Surrogate-model predictions

{"compound": "baddeleyite-type hafnium oxide", "system": "oxygen-site nitrogen paired with a missing oxygen atom", "method": "surrogate DFT-HSE06", "binding energy (positive if they attract) (N_O(-1) + v_O(+1) → N_O–v_O(0)) [eV]": 0.44}
{"compound": "alpha-Al2O3", "space_group": "R-3c", "system": "S on O's site next to Sc on Al's site", "method": "ML-DFT-HSE06", "binding energy (positive if they attract) (S_O(+4) + Sc_Al(0) → S_O–Sc_Al(+4)) [eV]": 0.9}
{"compound": "Si2N2O", "space_group": "Cmc21", "system": "F on O's site next to Ti on Si's site", "method": "surrogate DFT-HSE06", "binding energy (positive if they attract) (Fermi level at the conduction band's bottom) [eV]": -0.19}
{"compound": "wurtzite gallium nitride", "space_group": "P6₃mc, No. 186", "system": "missing nitrogen atom paired with fluorine in an interstitial position", "method": "estimated DFT-HSE06", "binding energy (positive if they attract) (v_N(+1) + F_i(-1) → v_N–F_i(0)) [eV]": 1.72}